Estimated by a model fitted to DFT

compound; theory; remark; work of separation [J/m²]
I4/mmm Gd2BiO2(101) on Pnma PdGe(111); surrogate r2SCAN+rVV10; -; 1.5
hexagonal Ho(0001) grown on trigonal PtS2(0001); surrogate r2SCAN+rVV10; this method failed a lab check: work of separation; 3.1